Ag3In2V3O12 in Ia-3d, In on V's site, in the growth that favours it most
functional: ML-r2SCAN with HSE06 band edges
remark: further charges may be stable
energy of defect formation with the Fermi level at the gap centre: 2.71 eV

NaRuAlH6 in F-43m, Ru vacancy, in the growth that favours it most
functional: ML-r2SCAN with HSE06 band edges
remark: further charges may be stable
energy of defect formation with the Fermi level at the gap centre: 2.58 eV